Estimated by a model fitted to DFT

Calculations on a Ta(110)/TbPO$_4$(110) stack with ML-r2SCAN+rVV10 (remark: this method failed a lab check: work of separation) yield an ideal work of separation (W$_{sep}$) of 1.69 J m-2. Calculations on a rhombohedral InSe(0001)/K$_2$PdCl$_4$(100) stack with ML-r2SCAN+rVV10 yield an ideal work of separation (W$_{sep}$) of 0.14 J m-2.